Surrogate-model predictions

Formula & Theory & Remark & Work of separation [J/m2] \\
\hline
Al3Sc(111) on S-ended Ti2SC(0001) (211 MAX structure) & ML-r²SCAN+rVV10 & this method has passed no lab check, and failed one on pairs that react & 1.94 \\